Calculated results with some random noise added

Crystal & System & Functional & Transition level below conduction band (0/-1) [eV] \\
\hline
2H-WS2 & hydrogen-chlorine pair (H_i–Cl_S) & approximate DFT-HSE06 & 0.63 \\